These calculated values have been blurred a little, so none is exact.

For Sn on Si's site next to Te on Si's site in diamond cubic Si (Fd-3m), we find the approximate HSE E(+1/0) - E_VBM to be 1.10 eV.
The approximate r2SCAN+rVV10 with HSE06 band edges result for the ΔE_v (film relative to the substrate) of tetragonal InGaSb2 (100) [zincblende (110)] with a tetragonal PdS (100) overlayer is -0.95 eV.
In this work, the E(Ga site, bulk GaAs) − E(main interface site) for Zn incorporated on Ga or In sites at the In0.25Ga0.75As/GaAs(001) heterojunction interface (1.56 × 10¹⁴ atoms per square centimeter) at the approximate HSE level is 0.10 eV.
Next is a substitutional O dopant next to the vacancy (O_{C}–Vac_{C}) in C (Fd-3m), where approximate HSE puts the E(+1/0) - E_VBM at about 2.2 eV.
With the approximate HSE functional, the E_bind (> 0 is attractive) for neutral defects for a Ge substitutional on La next to an O interstitial (Ge_{La}–O_{i}) in A-type La2O3 works out to about 1.51 eV.
Note on AlOCl on YOBr: ΔE_c (top layer relative to the bottom layer) with approximate r2SCAN+rVV10 with HSE06 band edges is 0.42 eV.
Next is C on Si's site next to P on Si's site in 4H-SiC (P63mc), where approximate HSE puts the E_bind (> 0 is attractive) for neutral defects at 0.33 eV.
According to approximate r²SCAN, the E(0/-1) - E_VBM for a Mg substitutional on Si next to a P substitutional on C (Mg_{Si}–P_{C}) in 4H-SiC equals about 0.5 eV.
The migration barrier for 3D percolation obtained with approximate r²SCAN for Mg interstitial migration in ZrO2 (P2_1/c, monoclinic, 2+ charge state) is about 2.94 eV.
